Machine-learning estimates for materials that may not exist (not simulated directly):

At the ML-r²SCAN level, trigonal Co$_2$SrBaO$_2$Se$_2$ (P3m1) (for T = 300 K) shows an isotopically pure κ$_{ph}$ of 4.6 W/m-K. According to ML-HSE06, Li$_{Mg}$ in triclinic SnTiMg$_2$Si$_2$O$_{10}$ (P$\bar{1}$) (remark: further charges may be stable) has a trap level E$_t$ − E$_v$ (0/-) of 1.08 eV. According to ML-HSE06, Sc$_{Al}$ in monoclinic TiAlScO$_5$ (P2$_1$/c) (remark: further charges may be stable) has a trap level E$_t$ − E$_v$ (+/0) of 0.78 eV. At the ML-r²SCAN with HSE06 band edges level, V$_{Ga}$ in triclinic Ga$_2$Ti$_3$TaAcSrO$_{14}$ (P$\bar{1}$) (Δμ at the growth limit of lowest defect ΔH$_f$) (remark: further charges may be stable) shows a formation energy for E$_F$ in the middle of the band gap of 2.57 eV. According to ML-r²SCAN+rVV10, tetragonal Cu$_2$CdGeTe$_4$ (001) covered by hexagonal La (0001) (remark: this method failed a lab check) has a work of separation W$_{sep}$ of 2.38 J/m². At the ML-r²SCAN level, monoclinic Y$_{20}$Si$_{12}$C (P2/m) shows an estimated band gap of 0.00 eV. At the ML-r²SCAN+rVV10 level, amorphous Si$_{23.9}$K$_{18.8}$O$_{57.3}$ (remark: a learned potential made the glass) shows a formation energy of -2.77 eV per atom. At the ML-r²SCAN+rVV10 level, cubic SrSe (100) covered by tetragonal Sr$_2$ZnN$_2$ (001) (remark: this method failed a lab check) shows a work of separation W$_{sep}$ of 0.66 J/m².